Every entry in this file is a machine-learned estimate of what the listed functional would return, not a calculated or measured result. Some random noise has been added.

For the pairing energy (neutral defects, isolated defects minus complex) for a Mn–Ga defect pair (Mn$_{i}$–Ga$_{Si}$) in zinc-blende Si$_{0.5}$Ge$_{0.5}$ (ordered alloy), the ML-hybrid DFT (HSE06) value is 1.5 eV.
For diamond cubic Si (Fd-3m) containing a single H interstitial attached to a vacancy decorated with three Sb on adjacent substitutional sites (remark: all defects neutral), we find the ML-hybrid DFT (HSE06) binding energy of the added interstitial to be 2.7 eV.
The ML-hybrid DFT (HSE06) value of the binding energy of the complex for neutral defects (positive means attraction) for a nitrogen–nitrogen defect pair (N(i)–N(Ge)) in α-Ge is about 2.43 eV.
We consider diamond-cubic germanium containing one Ru atom in an interstitial position attached to the Be3V cluster (remark: all defects neutral), for which the ML-hybrid DFT (HSE06) interstitial trapping energy is about 2.31 eV.
For a N–W defect pair (N<sub>i</sub>–W<sub>i</sub>) in diamond cubic elemental silicon (Fd-3m), the binding energy (positive if they attract) (between neutral defects) expected from ML-hybrid DFT (HSE06) is about 1.6 eV.
At the ML-hybrid DFT (HSE06) level, the complex binding energy for neutral pair from neutral constituents (energy cost of separating the pair) for Au on Ge's site next to interstitial Ta in zinc-blende SiGe (F-43m, an ordered alloy) is 2.08 eV.
Density functional theory with ML-hybrid DFT (HSE06) puts the pairing energy for neutral defects (isolated defects minus complex) for the Li–Be complex (LiGe–BeGe) in zincblende Si₀.₅Ge₀.₅ (ordered alloy) at about 0.6 eV.
ML-hybrid DFT (HSE06) interstitial trapping energy for one Mn atom in an interstitial position added to a monovacancy with two Sb substituted in its first shell in diamond-cubic Ge (#227) (remark: all defects neutral): about 3.1 eV.
System: a Cu-on-Si substitution adjacent to a Cu-on-Si substitution in zinc-blende SiGe (F-43m, no. 216, compositionally ordered alloy); functional: ML-hybrid DFT (HSE06); E_bind (> 0 is attractive) for neutral pair from neutral constituents: 0.41 eV.
In the case of the dopant-decorated vacancy Be2V in α-Ge with an interstitial Zn atom attached, the trapping energy (energy released when the neutral cluster binds one more neutral interstitial) from ML-hybrid DFT (HSE06) is about 3.5 eV.
When the Ru_Si–Ti_i pair in Si is treated with ML-hybrid DFT (HSE06), the E_bind for neutral pair from neutral constituents (positive if bound) is about 2.0 eV.
